crystal; space group; system; functional; remark; transition level ε(+/0) measured from the VBM [eV]
cubic Al4SbN3; P-43m; N_{Al}; ML-HSE06; further charges may be stable; 0.60
Sc3GaTe6; Cmc21; Sc on Ga's site; ML-HSE06; further charges may be stable; 0.01